Neural-network predictions for possibly hypothetical materials.

With ML-DFT-r2SCAN, we obtain for Rb2CuNb [Fm-3m, No. 225] a r²SCAN energy gap without spin-orbit interaction of 0.51 eV.
Calculations on Cs3Ba2ZnAtBr2O3 [P-1, No. 2] with ML-DFT-r2SCAN yield a r²SCAN energy gap without spin-orbit interaction of 3.10 eV.
With ML-DFT-r2SCAN, we obtain for MgZnGa3Te2AsS3 [P-1, No. 2] a r²SCAN energy gap without spin-orbit interaction of 1.82 eV.
Calculations on SbCNNd2S2 [I-42d, No. 122] with ML-DFT-r2SCAN (remark: 4f levels left out) yield a r²SCAN energy gap without spin-orbit interaction of 0.97 eV.